Estimates for ideal, clean interfaces

| Compound | Theory | Remark | Work of separation W_sep [J m⁻²] |
|---|---|---|---|
| film of hexagonal Ru(10-10) on rhombohedral SrCN₂(01-12) | ML-estimated r²SCAN+rVV10 | this method failed a lab check: work of separation | 1.19 |
| film of ε-Ni₃N(0001) on tetragonal Ir₃Si(101) | ML-estimated r²SCAN+rVV10 | - | 4.98 |
| Fm-3m LaH2(110) on P42/mnm SnO2(110) | ML-estimated r²SCAN+rVV10 | this method failed a lab check: work of separation | 2.33 |
| film of cubic LaCd(100) on fcc Cu(100) | ML-estimated r²SCAN+rVV10 | - | 2.44 |
| film of hexagonal MoP(0001) on C49 ZrSi₂(010) | ML-estimated r²SCAN+rVV10 | - | 5.23 |
| film of cubic Cs₂TeCl₆(110) on orthorhombic ScAlO₃(001) | ML-estimated r²SCAN+rVV10 | - | 0.36 |
| Pm-3n V3Si(100) on P63/mmc AlTi4N3(0001) | ML-estimated r²SCAN+rVV10 | - | 4.57 |
| Rh(001)/B-terminated ReB₂(0001) | ML-estimated r²SCAN+rVV10 | this method has passed no lab check, and failed one on pairs that react | 4.6 |
| P6/mmm LaZn5(10-10) on P-3m1 SrZn2P2(0001) | ML-estimated r²SCAN+rVV10 | this method failed a lab check: work of separation | 1.65 |
| Pmmn TaNi3(001) on P4/mbm YB4(110) | ML-estimated r²SCAN+rVV10 | - | 4.03 |
| film of hexagonal Pm(0001) on tetragonal CuGaS₂(101) | ML-estimated r²SCAN+rVV10 | this method failed a lab check: work of separation | 2.58 |
| film of face-centered cubic Pt(111) on cubic TiRu(110) | ML-estimated r²SCAN+rVV10 | - | 5.71 |
| film of orthorhombic SiS₂(010) on tetragonal Cu₂ZnGeSe₄(001) | ML-estimated r²SCAN+rVV10 | - | 0.4 |
| Fd-3m C(100) on P4/nmm BiOF(001) | ML-estimated r²SCAN+rVV10 | - | 0.53 |
| film of cubic RuAl(100) on cubic CdSe(100) | ML-estimated r²SCAN+rVV10 | this method failed a lab check: work of separation | 2.78 |
| film of cubic NiMnSb(111) on hexagonal ZnO(0001)A | ML-estimated r²SCAN+rVV10 | this method failed a lab check: work of separation | 2.95 |
| P-6m2 NbN(10-10) on Pm-3m K3AuO(110) | ML-estimated r²SCAN+rVV10 | this method failed a lab check: work of separation | 0.67 |
| Im-3m W(100) on P21/m ZrTe3(001) | ML-estimated r²SCAN+rVV10 | - | 2.24 |
| film of L12 VRh₃(111) on tetragonal Hf₂Si(001) | ML-estimated r²SCAN+rVV10 | - | 4.9 |
| Sb(0001)/N-terminated tungsten carbide-type TaN(10−12) | ML-estimated r²SCAN+rVV10 | this method has passed no lab check, and failed one on pairs that react | 0.53 |
| Ag(001)/Ti-terminated Ti₂GaC(0001) | ML-estimated r²SCAN+rVV10 | this method has passed no lab check, and failed one on pairs that react | 3.32 |
| P42/mnm IrO2(110) on F-43m SiC(100) | ML-estimated r²SCAN+rVV10 | this method failed a lab check: work of separation | 4.25 |
| film of α-Co₂Si(001) on trigonal MgCl₂(0001) | ML-estimated r²SCAN+rVV10 | this method failed a lab check: work of separation | 0.28 |
| film of cubic Co₂MnGa(110) on body-centered cubic Nb(111) | ML-estimated r²SCAN+rVV10 | - | 4.13 |